## FH<sub>3</sub>Ra<sub>2</sub> (Pmc2<sub>1</sub>, no. 26)
ML-HSE06 results
estimated least direct gap: 4.25 eV